Machine-learning estimates, not calculations

tetragonal FePt (001)/trigonal Pr₂O₂S (01-11) by surrogate r²SCAN+rVV10 (remark: this method failed a lab check: work of separation) -> work per unit area to separate the interface into two free surfaces 1.9 J/m²
Pm-3m ErMg(100) on R-3m PtCoO2(01-12) by surrogate r²SCAN+rVV10 -> work per unit area to separate the interface into two free surfaces 4.1 J/m²
cubic CoSi (110)/413 MAX phase AlTi₄N₃ (0001) by surrogate r²SCAN+rVV10 -> work per unit area to separate the interface into two free surfaces 4.3 J/m²
Pmmn RuB2(100) on P63/mcm Hf5Si3(0001) by surrogate r²SCAN+rVV10 -> work per unit area to separate the interface into two free surfaces 4 J/m²
tetragonal MoO₂ (101)/δ-Ni₂Si (001) by surrogate r²SCAN+rVV10 -> work per unit area to separate the interface into two free surfaces 2.6 J/m²
P63/mmc Cd(10-10) on P-62m TaN(11-20) by surrogate r²SCAN+rVV10 -> work per unit area to separate the interface into two free surfaces 1.2 J/m²
Pm-3m Pd3Sn(111) on Cmcm CrB(010) by surrogate r²SCAN+rVV10 -> work per unit area to separate the interface into two free surfaces 3.5 J/m²
TiAl (101)/Mo₂B (101) stack by surrogate r²SCAN+rVV10 (remark: this method has passed no lab check, and failed one on pairs that react) -> reversible work per unit area to separate the interface into two free surfaces 4.1 J/m²
hexagonal BeO (11-20)/orthorhombic AlTaO₄ (010) by surrogate r²SCAN+rVV10 -> work per unit area to separate the interface into two free surfaces 2.2 J/m²
antifluorite Ir₂P (100)/monoclinic CuAl (001) by surrogate r²SCAN+rVV10 -> work per unit area to separate the interface into two free surfaces 5.9 J/m²
trigonal Sc₂C (01-11)/orthorhombic HfSi (210) by surrogate r²SCAN+rVV10 -> work per unit area to separate the interface into two free surfaces 2.2 J/m²
trigonal Sb₂Te (0001)/cubic YH₂ (111) by surrogate r²SCAN+rVV10 -> work per unit area to separate the interface into two free surfaces 1 J/m²